Q: What does ML-r2SCAN+rVV10 with HSE06 band edges give for orthorhombic BaH2(001) covered by orthorhombic LaYO3(110), coincidence cell 2?
A: The valence offset (film less substrate) is -1.0 eV.

Q: What does ML-r2SCAN+rVV10 with HSE06 band edges give for P4/nmm LaOF(001) on P212121 BeO2H2(001)?
A: The valence offset (film less substrate) is 1.4 eV.